ML-DFT (r2SCAN) gives Pt4Ir2Ga6Mg3 [P-3m1] a universal anisotropy of 0.69.